compound; space group; theory; ε2^inter(3 eV)
Mg4Pt2GaGe; #187; ML-r²SCAN; 11.6
Ni2Ir12P7; #174; ML-r²SCAN; 17.2
LaMnZn6HgIr6; #38; ML-r²SCAN; 13.6
Ba3Al2Au4; #12; ML-r²SCAN; 5.59
Sr2CaPt2; #12; ML-r²SCAN; 8.3
ZrUMo; #74; ML-r²SCAN; 22.3
NbPt; P-6m2; ML-r²SCAN; 19.9
CuPt3As; I4mm; ML-r²SCAN; 13.8
Mo2CuRh; #47; ML-r²SCAN; 25.5
NiPd2Ag5; I4/mmm; ML-r²SCAN; 8.7
Sm3Zn6In5; Pmmn; ML-r²SCAN; 18.4
Zn2PtCu4; #166; ML-r²SCAN; 8.2
Sc12Ni6In; #38; ML-r²SCAN; 12.7
Sr2RuC4; #72; ML-r²SCAN; 6.96
Ir6AlTe; #123; ML-r²SCAN; 22.2
Os2MoAl; #123; ML-r²SCAN; 24.4